Estimated by a model fitted to DFT

Task: estimate the ML-estimated HSE06 result for Al on Si's site next to Ta on Si's site in HfSiO4 (I41/amd).
Answer: binding energy (positive if they attract) (Al_Si(-1) + Ta_Si(+1) → Al_Si–Ta_Si(0)) 0.35 eV

Task: estimate the ML-predicted HSE06 result for a F–F defect pair (F_i–F_i) in 2H-WSe2.
Answer: binding energy (positive if they attract) (F_i(-1) + F_i(-1) + h⁺ → F_i–F_i(-1)) 0.13 eV

Q: What does ML-estimated HSE06 give for a B–F defect pair (B_Sc–F_O) in cubic Sc2O3?
A: The binding energy (positive if they attract) (B_Sc(0) + F_O(0) → B_Sc–F_O(0)) is 1.05 eV.

Task: estimate the ML-estimated HSE06 result for Ga on Al's site next to In on Al's site in alpha-Al2O3 (R-3c).
Answer: binding energy (positive if they attract) (Ga_Al(0) + In_Al(0) → Ga_Al–In_Al(0)) 0 eV

Task: estimate the estimated HSE06 result for a Zn–Na defect pair (Zn_Si–Na_i) in diamond cubic Si.
Answer: binding energy (positive if they attract) (Fermi level at the conduction band's bottom) 1.12 eV

Task: estimate the surrogate HSE06 result for Ti on B's site next to interstitial Be in cubic BAs (F-43m).
Answer: binding energy (positive if they attract) (Fermi level at the conduction band's bottom) 0.34 eV

Q: What does estimated HSE06 give for Al on Si's site next to Cu on Si's site in alpha-quartz SiO2 (P3221)?
A: The binding energy (positive if they attract) (Fermi level at the valence band's top) is 0.76 eV.

Task: estimate the surrogate HSE06 result for an As–Hf defect pair (As_N–Hf_Al) in wurtzite AlN (P63mc, hexagonal).
Answer: binding energy (positive if they attract) (As_N(+2) + Hf_Al(+1) → As_N–Hf_Al(+3)) -0.79 eV

Task: estimate the ML-HSE06 result for a Li–P defect pair (Li_Hf–P_O) in ferroelectric orthorhombic HfO2.
Answer: binding energy (positive if they attract) (between neutral defects) 6.53 eV

Q: What does ML-estimated HSE06 give for Zn on Y's site next to Zn on Y's site in cubic Y2O3 (Ia-3)?
A: The binding energy (positive if they attract) (Zn_Y(0) + Zn_Y(0) → Zn_Y–Zn_Y(0)) is 1.11 eV.

Task: estimate the estimated HSE06 result for Al incorporated on the Si sublattice complexed with vanadium in an interstitial position in sinoite (Si2N2O).
Answer: binding energy (positive if they attract) (Al_Si(0) + vanadium_i(+2) → Al_Si–vanadium_i(+2)) 2.44 eV

Task: estimate the ML-predicted HSE06 result for an O–Co defect pair (O_In–Co_i) in c-In2O3.
Answer: binding energy (positive if they attract) (between neutral defects) 2.72 eV

Q: What does estimated HSE06 give for a B–vacancy defect pair (B_Ti–Vac_Ti) in rutile TiO2?
A: The binding energy (positive if they attract) (B_Ti(0) + v_Ti(0) → B_Ti–v_Ti(0)) is 0.69 eV.

Task: estimate the surrogate HSE06 result for an As–Be defect pair (As_C–Be_i) in cubic diamond (C).
Answer: binding energy (positive if they attract) (between neutral defects) 0.92 eV

Q: What does surrogate HSE06 give for a Na–Ti defect pair (Na_Zr–Ti_Zr) in monoclinic ZrO2 (P21/c, monoclinic)?
A: The binding energy (positive if they attract) (Na_Zr(-3) + Ti_Zr(-1) → Na_Zr–Ti_Zr(-4)) is -0.41 eV.

Task: estimate the ML-predicted HSE06 result for Sn on Ga's site next to interstitial Cl in wurtzite GaN (P63mc).
Answer: binding energy (positive if they attract) (Fermi level at the valence band's top) -0.61 eV

Task: estimate the ML-HSE06 result for a Li–Ti defect pair (Li_Ga–Ti_Ga) in InGaZnO4 (P2/m, monoclinic) (alloy with ordered site occupancy).
Answer: binding energy (positive if they attract) (Li_Ga(0) + Ti_Ga(+1) → Li_Ga–Ti_Ga(+1)) 0.29 eV

Q: What does estimated HSE06 give for a Mo–vacancy defect pair (Mo_La–Vac_La) in rhombohedral LaAlO3 (R-3c, rhombohedral)?
A: The binding energy (positive if they attract) (between neutral defects) is 7.48 eV.

Q: What does ML-estimated HSE06 give for a Cr–Mg defect pair (Cr_C–Mg_Si) in 4H-SiC?
A: The binding energy (positive if they attract) (between neutral defects) is 3.62 eV.

Q: What does ML-predicted HSE06 give for Nb on Mo's site next to Re on Mo's site in 2H-MoS2 (P63/mmc)?
A: The binding energy (positive if they attract) (between neutral defects) is 1.35 eV.

Q: What does ML-predicted HSE06 give for a Ba–Nb defect pair (Ba_Mg–Nb_Mg) in MgO (Fm-3m, cubic)?
A: The binding energy (positive if they attract) (Ba_Mg(0) + Nb_Mg(+2) → Ba_Mg–Nb_Mg(+2)) is 0.13 eV.

Q: What does ML-estimated HSE06 give for a vacancy–Cu defect pair (Vac_B–Cu_i) in h-BN?
A: The binding energy (positive if they attract) (v_B(-2) + Cu_i(0) → v_B–Cu_i(-2)) is 5.76 eV.

Q: What does surrogate HSE06 give for a La–Lu defect pair (La_Ca–Lu_Ca) in CaF2 (Fm-3m, cubic)?
A: The binding energy (positive if they attract) (La_Ca(+1) + Lu_Ca(-1) → La_Ca–Lu_Ca(0)) is 0.84 eV.

Task: estimate the ML-estimated HSE06 result for Sn on Si's site next to a vacancy of Si in beta-Si3N4 (P63/m).
Answer: binding energy (positive if they attract) (Fermi level at mid-gap) 0.75 eV

Q: What does estimated HSE06 give for a Ba–Fe defect pair (Ba_Zr–Fe_Hf) in ordered Hf0.5Zr0.5O2 (Pc, monoclinic) (alloy with ordered site occupancy)?
A: The binding energy (positive if they attract) (Ba_Zr(0) + Fe_Hf(-1) → Ba_Zr–Fe_Hf(-1)) is 0.95 eV.

Task: estimate the ML-estimated HSE06 result for a vacancy–Na defect pair (Vac_Te–Na_i) in sphalerite ZnTe.
Answer: binding energy (positive if they attract) (between neutral defects) 0.47 eV

Q: What does surrogate HSE06 give for a Cl–S defect pair (Cl_P–S_P) in zinc-blende InP (F-43m, cubic)?
A: The binding energy (positive if they attract) (Fermi level at the valence band's top) is -0.51 eV.

Task: estimate the ML-estimated HSE06 result for Ca on Zn's site next to interstitial K in zinc-blende ZnSe (F-43m).
Answer: binding energy (positive if they attract) (between neutral defects) 0.13 eV

Task: estimate the ML-estimated HSE06 result for an As–Mg defect pair (As_O–Mg_Cu) in cuprite (Cu2O).
Answer: binding energy (positive if they attract) (Fermi level at mid-gap) 0.99 eV

Task: estimate the surrogate HSE06 result for an In–P defect pair (In_Ga–P_As) in zinc-blende GaAs.
Answer: binding energy (positive if they attract) (In_Ga(0) + P_As(0) → In_Ga–P_As(0)) 0.07 eV

Q: What does ML-estimated HSE06 give for a Ni–Zn defect pair (Ni_Ga–Zn_Ga) in β-Ga2O3 (C2/m, monoclinic)?
A: The binding energy (positive if they attract) (Ni_Ga(+1) + Zn_Ga(+1) → Ni_Ga–Zn_Ga(+2)) is 0.16 eV.